{"compound": "rhombohedral Li3TlF6", "space_group": "#148", "method": "ML-r2SCAN0", "high-frequency dielectric constant": 2.1}
{"compound": "cubic Si4C3", "space_group": "#199", "method": "ML-DFT-HSE06", "high-frequency dielectric constant": 8}
{"compound": "monoclinic Lu2ScGa3Cl2O8", "space_group": "#5", "method": "ML-DFT-r2SCAN", "electronic dielectric permittivity εel (r2SCAN meta-GGA)": 3.5}
{"compound": "monoclinic NiFeO(PO4)", "space_group": "#9", "method": "ML-DFT-HSE06", "high-frequency dielectric constant": 3.9}
{"compound": "tetragonal Zn3Fe2O5Cl2", "space_group": "#139", "method": "ML-DFT-HSE06", "high-frequency dielectric constant": 4.1}
{"compound": "orthorhombic Sr3CdB8S16", "space_group": "#16", "method": "ML-DFT-HSE06", "high-frequency dielectric constant": 4.8}
{"compound": "KTlSeO4", "space_group": "Cmcm", "method": "ML-DFT-r2SCAN", "electronic dielectric permittivity εel (r2SCAN meta-GGA)": 3.1}
{"compound": "InVSbO6", "space_group": "C2/c", "method": "ML-r2SCAN+U and HSE06", "high-frequency dielectric constant": 4.6}
{"compound": "NaAg7Al8O16", "space_group": "P1", "method": "ML-DFT-HSE06", "high-frequency dielectric constant": 3.4}
{"compound": "triclinic BaCrCoAgO4", "space_group": "#2", "method": "ML-DFT-HSE06", "high-frequency dielectric constant": 4.7}
{"compound": "monoclinic AgAuBr4", "space_group": "#15", "method": "ML-DFT-HSE06", "high-frequency dielectric constant": 5.2}
{"compound": "RbLiS", "space_group": "P4/nmm", "method": "ML-DFT-r2SCAN", "high-frequency dielectric constant": 3.5}
{"compound": "tetragonal MgHg2CdSe4", "space_group": "#121", "method": "ML-r2SCAN and r2SCAN+rVV10", "high-frequency dielectric constant": 7.7}
{"compound": "Ba2InF7", "space_group": "Pna21", "method": "ML-DFT-r2SCAN", "high-frequency dielectric constant": 2.4}
{"compound": "monoclinic CsRbZrO3", "space_group": "#11", "method": "ML-DFT-r2SCAN", "electronic dielectric permittivity εel (r2SCAN meta-GGA)": 3.2}
{"compound": "TlBa3P4", "space_group": "R3", "method": "ML-DFT-r2SCAN", "high-frequency dielectric constant": 10}